Estimated by a model fitted to DFT

With ML-estimated r²SCAN+rVV10, we obtain for C2/m Ta2Te3(20-1) on R-3m CsICl2(10-11) (remark: this method failed a lab check: work of separation) a separation work of 0.2 J m⁻².

Calculations on PtSb(10-10) covered by Ta3Al2C(110) with ML-estimated r²SCAN+rVV10 yield a separation work of 2.8 J m⁻².

With ML-estimated r²SCAN+rVV10, we obtain for ilmenite-type CaSnO3(10-14) covered by TmOI(001) a separation work of 0.3 J m⁻².

Calculations on RbHoO2(10-11) covered by TlI(111) with ML-estimated r²SCAN+rVV10 yield a separation work of 0.6 J m⁻².

Calculations on Pm-3m MgAu(111) on Pm-3m LaB6(111) with ML-estimated r²SCAN+rVV10 yield a separation work of 1.4 J m⁻².

Calculations on W(110) on a lithium niobate-type LiTaO3(11−20) substrate with ML-estimated r²SCAN+rVV10 (remark: this method failed a lab check: a work of adhesion's change between two substrates) yield an ideal work of separation (W_sep) of 2.1 J m⁻².

With ML-estimated r²SCAN+rVV10, we obtain for Pnma PdGe(111) on Fd-3m Si(111) (remark: this method failed a lab check: work of separation) a separation work of 2.5 J m⁻².

Calculations on CaHCl(001) covered by TiAl(001) with ML-estimated r²SCAN+rVV10 (remark: this method failed a lab check: work of separation) yield a separation work of 0.5 J m⁻².

With ML-estimated r²SCAN+rVV10, we obtain for FeRh(111) covered by TiC(100) a separation work of 3.4 J m⁻².

Calculations on AuZn(100) covered by Th(100) with ML-estimated r²SCAN+rVV10 yield a separation work of 3.1 J m⁻².

Calculations on ScNiBi(110) covered by Ca4As2O(001) with ML-estimated r²SCAN+rVV10 yield a separation work of 0.9 J m⁻².

With ML-estimated r²SCAN+rVV10, we obtain for RbNdSe2(0001) covered by Lu(10-10) (remark: this method failed a lab check: work of separation) a separation work of 0.3 J m⁻².